Estimated by a model fitted to DFT

formula & symmetry & system & functional & result \\
\hline
SiC & - & Ni interstitial carrying total charge +2, 4H & ML-HSE06 & migration barrier 2.43 eV \\
HfO2 & Pca21 & interstitial N diffusion, polar orthorhombic, charge +3 & surrogate HSE06 & migration enthalpy 0.95 eV \\
ZrO2 & P21/c & vacancy-mediated Ga_O (V_O partner), q = +1, monoclinic & ML-r2SCAN & migration barrier 2.8 eV \\
BAs & - & +2 state of Mo atom at an interstitial site, zinc-blende & surrogate r2SCAN & migration barrier 2.5 eV \\
ZrSiO4 & - & Nb interstitial in charge state +1, zircon-type & surrogate r2SCAN & migration barrier 0.6 eV \\
Al2O3 & R-3c & Se(i) in the 0 charge state, corundum & ML-predicted r2SCAN & migration barrier 1.65 eV \\